This document contains no calculations or measurements, only machine-learned estimates of what each named method would give. Some random noise has been added.

Evaluating the stepwise interstitial binding energy for diamond-cubic Ge (Fd-3m) containing a single Au interstitial attached to a monovacancy with three Se substituted in its first shell (remark: all defects neutral) with ML-estimated HSE06 gives about 2.7 eV.
The value we adopt for the ML-estimated HSE06 binding energy (positive if they attract) (between neutral defects) of the Pd–Cl complex (Pd_{Si}–Clᵢ) in Si is 1.6 eV.
In the ML-estimated HSE06 description of Al on Si's site next to Be on Si's site in diamond cubic Si (Fd-3m), the association energy (positive means attraction) for neutral defects is 0.7 eV.
For the complex binding energy (> 0 is attractive) for neutral pair from neutral constituents of Al on Ge's site next to P on Si's site in zinc-blende SiGe (F-43m, an ordered alloy), ML-estimated HSE06 yields 1.8 eV.
If ML-estimated HSE06 is used for S on Si's site next to interstitial H in zinc-blende SiGe (F-43m, an ordered alloy), the resulting binding energy of the complex for neutral defects (positive means attraction) is 2.0 eV.
This section concerns the Al–Cr complex (Al_i–Cr_Si) in Si, whose pairing energy (energy cost of separating the pair) for neutral pair from neutral constituents in ML-estimated HSE06 is 3.7 eV.
Within ML-estimated HSE06, the binding energy of the complex (> 0 is attractive) for neutral defects for the Sr_Si–Y_Si pair in diamond cubic Si comes to 2.19 eV.
Question: For a substitutional Ba atom paired with interstitial O in diamond cubic elemental silicon (#227), what is the binding energy (positive if they attract) (between neutral defects) in ML-estimated HSE06? Answer: 1.5 eV.
If ML-estimated HSE06 is used for Mn on Si's site next to interstitial Pd in zinc-blende SiGe (F-43m, an ordered alloy), the resulting complex binding energy (energy released on pairing) for neutral defects is 1.3 eV.
